Machine-learning estimates for materials that may not exist.

| formula | symmetry | system | method | ionization energy [eV] |
|---|---|---|---|---|
| In2TeS4 | I4/m | (110) surface, from the bulk band edges | ML-r2SCAN+rVV10 | 5.70 |
| Li₃Co₃Ge₆O₁₆ (001) | P2₁, #4 | from the bulk band edges | ML-r2SCAN+U | 6.09 |
| SrGeIr₄Pt₂S₈ (112) | C2/c, #15 | from the bulk band edges | ML-HSE06 | 5.41 |
| CuAl₃O₆ (120) | P1̄, #2 | from the bulk band edges | ML-HSE06 | 8.57 |
| InSb31O48 | P1 | (11-1) surface, from the bulk band edges | ML-r²SCAN | 5.47 |
| RaCu6GeO9 | P-3 | (0001) surface, from the bulk band edges | ML-r²SCAN | 3.34 |
| YOF (001) | P4/nmm, #129 | from the bulk band edges | ML-HSE06 | 8.50 |
| As₂TeS₂ (100) | P2₁, #4 | from the bulk band edges | ML-HSE06 | 5.67 |
| CuHfF6 | P-1 | (010) surface, from the bulk band edges | ML-r²SCAN | 8.00 |
| Y17Zr6VO36 | P1 | (11-1) surface, from the bulk band edges | ML-r²SCAN | 2.82 |
| Ba3Sb2O2(AsO4)4 | P-1 | (001) surface, from the bulk band edges | ML-HSE06 | 7.56 |
| RbTaB₂O₆ (230) | Pmn2₁, #31 | from the bulk band edges | ML-r²SCAN | 7.16 |